Estimates from a network trained on simulations for known or invented materials (not first-principles results)

Zn$_{2}$KPo$_{2}$ (P-1) by ML-r²SCAN → shear modulus G 9.6 GPa
crystalline AlZrC$_{2}$ gate on Al$_{2}$O$_{3}$ by ML-r²SCAN (remark: a learned potential made the glass) → unrelaxed W$_{ad}$ 2.92 J m-2
GaV$_{5}$C$_{2}$ (P-6m2), (20-21) slab by ML-r²SCAN → γ$_{surf}$ 2.61 J m-2
amorphous Zn76Ni15B9 at 2.314 g/cm³ by ML-r²SCAN+rVV10 (remark: a learned potential made the glass) → formation energy relative to the pure elements 0.13 eV per atom
MoAc$_{2}$O$_{5}$ (Pnma) by ML-r²SCAN → bulk modulus K 128 GPa
Cd(0001) on ZrO2(110) (polar orthorhombic hafnia structure) by ML-r²SCAN+rVV10 (remark: this method failed a lab check) → work of separation 0.80 J m-2
amorphous SiO2/HfO2 with an oxide layer of Pa, at 3.6×10¹⁴ cations/cm² by ML-r²SCAN (remark: a learned potential made the glass; this method failed a lab check; the HfO2 is largely crystalline) → threshold-voltage change (ΔV$_{TH}$) -0.213 V
Pd(111) on a rock salt-type NaF(001) substrate by ML-r²SCAN+rVV10 with HSE06 band edges → Φ$_{Bn}$ 4.70 eV
BaO2 (I4/mmm), Cl on O's site by ML-r²SCAN with HSE06 band edges (remark: further charges may be stable) → transition level ε(-/0) measured from the VBM 1.83 eV
a-Si$_{0.57}$Y$_{0.3}$Ta$_{0.13}$O$_{1.322}$N$_{0.395}$ by an ML model of a learned potential → dens. 4.23 g/cc
Nb2V (C2/m), (001) surface by ML-r²SCAN+rVV10 → γ$_{surf}$ 2.59 J m-2
VLi$_{2}$Br$_{4}$ (P2$_{1}$/m) by ML-r²SCAN+U+rVV10 → electron effective mass m* 7.0 m0
Pd(111) on a zircon-type YVO$_{4}$(110) substrate by ML-r²SCAN+rVV10 with HSE06 band edges → Φ$_{Bn}$ 0.76 eV
amorphous 48Ga$_{2}$O$_{3}$-45Nb$_{2}$O$_{5}$-7La$_{2}$O$_{3}$ (mol%) by ML-r²SCAN+rVV10 (remark: a learned potential made the glass) → formation energy relative to the pure elements -2.55 eV per atom
a-SiO$_{2}$/(Be,Tb)O$_{x}$/a-HfO$_{2}$ (Be:Tb = 75:25 in the interlayer) by ML-r²SCAN (remark: a learned potential made the glass; this method failed a lab check; the HfO2 is largely crystalline) → threshold-voltage change (ΔV$_{TH}$) -0.086 V
Au$_{3}$K$_{3}$As$_{2}$ (R-3m) by ML-r²SCAN+rVV10 → heat of formation -0.55 eV per atom
bilayer CuBr(OH) by ML-r²SCAN+rVV10 (remark: this method failed a lab check) → work of separation 0.389 J m-2
ZrCaN$_{2}$ (I-42d), (110) slab, from the bulk band edges by ML-HSE → ionisation energy 3.93 eV
a-Ge$_{18}$As$_{14}$Se$_{62}$S$_{6}$ by ML-r²SCAN with HSE06's shift (remark: a learned potential made the glass; this method failed a lab check) → predicted band gap energy by the Tauc method 1.79 eV
ZrSiTe/ZrSe$_{2}$ monolayer by ML-r²SCAN+rVV10 with HSE06 band edges (remark: this method failed a lab check) → Φ$_{Bn}$ 0.28 eV
AgMg(110) on AlF3(11−20) (rhombohedral trifluoride structure) by ML-r²SCAN+rVV10 (remark: this method failed a lab check) → work of separation 0.48 J m-2
In$_{2}$AsP (I-42d), Sn substitutional on In by ML-HSE (remark: further charges may be stable) → transition level ε(0/+) measured from the VBM 0.92 eV
Mo(111)/MoSe$_{2}$ monolayer by ML-r²SCAN+rVV10 → work per unit area to rigidly separate the interface 1.67 J m-2
Cd$_{7}$Zr$_{6}$ZnTe$_{14}$ (R-3) by ML-r²SCAN+rVV10 → shear modulus G 22.1 GPa